Estimates for ideal, clean interfaces

[ML-r2SCAN+rVV10] Pr2O2S(01-11) covered by AlAs(100): work of separation = 1.03 J/m^2
[ML-r2SCAN+rVV10] SrMoO4(001) covered by TmN(100): work of separation = 0.7 J/m^2
[ML-r2SCAN+rVV10] Fm-3m LaS(100) on I41md NbAs(001): work of separation = 2.16 J/m^2
[ML-r2SCAN+rVV10] ZnSiO3(100) covered by SrGeTeO6(11-20): work of separation = 1.27 J/m^2
[ML-r2SCAN+rVV10] ZnSiN2(010) covered by ScPt3(100) (remark: this method failed a lab check: work of separation): work of separation = 2.47 J/m^2
[ML-r2SCAN+rVV10] MgSe2(100) covered by fcc Co(111) (remark: this method failed a lab check: work of separation): work of separation = 1.7 J/m^2
[ML-r2SCAN+rVV10] Cu2CdSnTe4(101) covered by Sn(110) (remark: this method failed a lab check: work of separation): work of separation = 0.88 J/m^2
[ML-r2SCAN+rVV10] Fm-3m Ag(100) on Pm-3m NbIr3(110): work of separation = 3.41 J/m^2